amorphous Hf88Ir12 oxynitride with 50% N by ML-r²SCAN with HSE06's shift (remark: a learned potential made the glass; this method failed a lab check) => estimated optical gap E_opt from Tauc extrapolation 3.07 eV
In2B3 (space group P21/c), neutral In vacancy, In-rich by ML-DFT-r2SCAN => defect formation energy 0.56 eV
Ra2GdUO6 (space group Fm-3m), (210) surface, from the bulk band edges by ML-DFT-HSE06 => ionisation energy 3.99 eV
RaSiN2 (space group I-42d, No. 122) by ML-GW (G0W0@r²SCAN) => estimated electronic band gap 4.02 eV
titanium diselenide contact to hafnium diselenide monolayer by ML-r²SCAN+rVV10 with HSE06 band edges (remark: this method failed a lab check) => n-SBH 0.66 eV
Mg6GeIn2 (space group P-62m, No. 189) by ML-DFT-r2SCAN => estimated electronic band gap 0.00 eV
MgWO4·H2O (space group Pnma, No. 62) by ML-r²SCAN+U => bulk elastic modulus 42.4 GPa
Sn2OSe3 (space group R-3m, No. 166) by ML-r²SCAN+rVV10 => estimated electronic band gap 0.46 eV
YCuCl8 (space group Cmcm) by ML-r²SCAN+rVV10 => electron band mass 1.61 m₀
Fm-3m Li2Se(110) on F-43m ZnTe(100), fit 2 by ML-r²SCAN+rVV10 (remark: this method failed a lab check) => ideal work of separation 0.56 J m-2
Zn3BeTe4 (space group P-43m, No. 215), Sb-on-Be substitution by ML-r²SCAN+rVV10 with HSE06 band edges (remark: further charges may be stable) => acceptor ionization energy (-/0) 1.68 eV
ScPt2Ga (space group P4/mmm, No. 123) by ML-DFT-r2SCAN => bare plasma frequency ωpl 5.67 eV
germanium(110)/Ti2In5 interface by ML-r²SCAN with HSE06 band edges (remark: this method failed a lab check) => n-SBH 0.57 eV
Cs2RuAl3SiSb3(001) slab (space group P1, No. 1) by ML-DFT-r2SCAN => surface formation energy 0.24 J m-2
interface of Zn0.5Cd0.5S0.375Se0.625 with Al0.5625Ga0.4375As0.5Sb0.5, coherently strained to (001)-oriented AlAs0.25Sb0.75 by ML-HSE06 + SOC (remark: this method failed a lab check) => CBO (Al0.5625Ga0.4375As0.5Sb0.5 − Zn0.5Cd0.5S0.375Se0.625) 0.70 eV
Mg2SbN3 (space group Cmc2_1, No. 36), P-on-N substitution by ML-r²SCAN with HSE06 band edges (remark: further charges may be stable) => acceptor ionization energy (-/0) 3.01 eV
ZnRe3O12(100) slab (space group Ia-3, No. 206) by ML-DFT-r2SCAN => ionisation energy 8.14 eV
C16H14ClNO4 (space group P-1, No. 2) by ML-r²SCAN+rVV10 => estimated electronic band gap 2.56 eV
Cu2GaAlO4(111) slab (space group C2/m, No. 12) by ML-DFT-r2SCAN => ionisation energy 4.81 eV
Hf0.6Ga0.4O1.8/silicon insulator-semiconductor interface by ML-r²SCAN with hybrid band edges (remark: a learned potential made the glass; this method failed a lab check) => CBO (Hf0.6Ga0.4O1.8 − Si) 0.98 eV
interface of ZnCdSe (Zn content 37.5%) with Al0.8125Ga0.1875As0.8125P0.1875, coherently strained to (001)-oriented GaAs by ML-HSE06 + SOC (remark: this method failed a lab check) => VBO (Zn0.375Cd0.625Se − Al0.8125Ga0.1875As0.8125P0.1875) -0.28 eV
amorphous Si53Sr35Y12 oxynitride with 33% N by ML-DFT-r2SCAN (remark: a learned potential made the glass) => formation energy per atom (ΔEf) -2.55 eV per atom
amorphous Mg3As37Te8S52 (at.%) by ML-r²SCAN+D3 (remark: a learned potential made the glass) => estimated bandgap energy with band tails omitted 1.79 eV
BeCr2PbF10 (space group C2/c, No. 15) by ML-r²SCAN+U => electron band mass 4.2 m₀
CuAlSnS4(001) slab (space group Imma, No. 74) by ML-r²SCAN+rVV10 => surface formation energy 0.68 J m-2
interface of SiGe (Ge content 59.375%) with SiGe (Ge content 93.75%), coherently strained to (001)-oriented Si0.5Ge0.5 by ML-HSE06 + SOC (remark: this method failed a lab check) => VBO (Si0.40625Ge0.59375 − Si0.0625Ge0.9375) -0.37 eV
IrPd6Sb (space group Fm-3m), (100) surface by ML-DFT-r2SCAN => surface formation energy 1.57 J m-2
β-Al0.75In0.25GaO3/β-Sc0.75Ga1.25O3 on β-Al1.5Ga0.5O3(010) by an ML model of a dielectric-dependent hybrid + SOC (remark: this method failed a lab check) => CBO (β-Sc0.75Ga1.25O3 − β-Al0.75In0.25GaO3) 0.35 eV
interface of gallium arsenide with In0.75Al0.25As0.3125P0.6875, coherently strained to (001)-oriented InP by ML-HSE06 + SOC (remark: this method failed a lab check) => CBO (In0.75Al0.25As0.3125P0.6875 − GaAs) 0.27 eV
amorphous Al16Ge39Sb35S10 (at.%) by ML-r²SCAN+D3 (remark: a learned potential made the glass) => formation energy per atom (ΔEf) -0.25 eV per atom
Y3CuSiS7 (space group P63), (10-10) surface by ML-DFT-r2SCAN => ionisation energy 5.78 eV
ZnSeF6 (space group R-3) by ML-DFT-r2SCAN => G 23.1 GPa